formula; functional; remark; result
glassy Ga0.68Ge0.16Te0.09Sb0.07; ML-r2SCAN+D3; a learned potential made the glass; estimated E_gap (excl. tail states) 1.45 eV
glassy Ga0.51Se0.4Te0.09; ML-r2SCAN+D3; a learned potential made the glass; estimated E_gap (excl. tail states) 1.84 eV
amorphous As25Sb9Ge7Se50Te9; ML-HSE; a learned potential made the glass; estimated E_gap (excl. tail states) 2.01 eV
glassy silicon magnesium oxynitride (Mg/(Si+Mg) = 0.17, N/(N+O) = 0.24); ML-r²SCAN; a learned potential made the glass; estimated gap with tail states 3.70 eV